GeNi2 (ML-estimated melting point: 1116 K)